formula; space group; method; estimated band gap [eV]
tetragonal Al3 Mn1 Te10 Y3; P4̄2m; ML-HSE06 hybrid DFT; 1.50